Machine-learning estimates, not calculations

We ran surrogate r2SCAN+rVV10 on trigonal Ta<sub>2</sub>C(01-11) on fluorite-type NiSi<sub>2</sub>(110) and found that its interfacial work of separation is 3.04 J/m^2.

We ran surrogate r2SCAN+rVV10 on trigonal Ta<sub>2</sub>C(10-10) on orthorhombic GeSe(100) (remark: this method failed a lab check: work of separation) and found that its interfacial work of separation is 2.8 J/m^2.

We ran surrogate r2SCAN+rVV10 on tetragonal PdHg(111) on cubic RuAl(110) and found that its interfacial work of separation is 2.92 J/m^2.

We ran surrogate r2SCAN+rVV10 on Fd-3m Ge(111) on R-3m RbHoO2(0001) and found that its interfacial work of separation is 0.44 J/m^2.

We ran surrogate r2SCAN+rVV10 on cubic V<sub>3</sub>Si(110) on orthorhombic BiInO<sub>3</sub>(100) (remark: this method failed a lab check: work of separation) and found that its interfacial work of separation is 3.42 J/m^2.

We ran surrogate r2SCAN+rVV10 on Y(0001) deposited on TiB(210) (FeB structure) (remark: this method has passed no lab check, and failed one on pairs that react) and found that its interfacial work of separation is 3.1 J/m^2.

When fcc Au(111) on rhombohedral BiI<sub>3</sub>(0001) is calculated with surrogate r2SCAN+rVV10 (remark: this method failed a lab check: work of separation), the interfacial work of separation is 0.44 J/m^2.

We ran surrogate r2SCAN+rVV10 on cubic C(110) on cubic Ar(111) and found that its interfacial work of separation is 0.22 J/m^2.